Machine-learning estimates for possibly hypothetical materials (not calculations).

Calculations on Bi2UO6 [P42nm] with ML-r2SCAN+U yield a density of 9.02 g/cm³.

Calculations on K₃Ag₃ZnF₈ [R3̄m] with ML-r2SCAN meta-GGA yield an electron density of states mass of 0.55 m_e.

With ML-r2SCAN meta-GGA, we obtain for SrYHf2Al4Ga4Ni4 [P-6m2] a sunlight absorbed by an opaque piece of 46.7 %.

Calculations on a (0001)-oriented Ru₂N₃ surface [P6₃/mmc] with ML-r2SCAN meta-GGA yield a tensile surface stress averaged over directions of 0.00 N/m.

Calculations on In₇GeRhO₈ [F4̄3m] (T/K = 300) with ML-r2SCAN meta-GGA yield a heat capacity weighted anharmonic linewidth percent of frequency of 2.54.

Calculations on RaWO₃ [C222₁] with ML-r2SCAN+U and PBEsol+U yield a largest longitudinal e of 0.15 C/m².

Calculations on RbLaO₂(0001) on a CoAl₂O₄(110) substrate with ML-r2SCAN+rVV10 with HSE06 band edges yield a conduction offset (film less substrate) of 2.54 eV.

Calculations on K₃B₅O₈(OH)₂ [C2] with ML-r2SCAN shifted to the HSE06 gap yield a refractive index at long wavelengths of 1.534.

Calculations on BiNbVO6 [P-31c] with ML-r2SCAN+U yield an electron mass (in the ab plane) of 2.77 m_e.

With ML-r2SCAN meta-GGA, we obtain for LiLa₂NdCu₈Sb₈ [R3̄m] a width of hyperbolic range of 0.012 eV.

With ML-r2SCAN meta-GGA, we obtain for Mg4B6O12S [I-43m] a gap slope with pressure of 52 meV/GPa.